Machine-learning estimates, not calculations

Formula	Space group	System	Functional	Remark	Transition level below conduction band (+2/+1) [eV]
zinc-blende GaAs	F-43m	interstitial Cl next to interstitial Cr	ML-predicted HSE	shallow levels aren't counted	1.18